Estimated by a model fitted to DFT

According to estimated r2SCAN+rVV10, a Cr3C2(001)/Ni3S2(10-11) stack has a W_sep of 3.3 J m⁻². At the estimated r2SCAN+rVV10 level, a Zr3O(10-11)/Ir4Si5(001) stack shows a W_sep of 3.93 J m⁻². At the estimated r2SCAN+rVV10 level, a TiIr3(111)/La4Ti3O12(01-12) stack (remark: this method failed a lab check: work of separation) shows a W_sep of 1.81 J m⁻². According to estimated r2SCAN+rVV10, a Ni3Se2(01-12)/Mg3P2(110) stack (remark: this method failed a lab check: work of separation) has a W_sep of 1.28 J m⁻².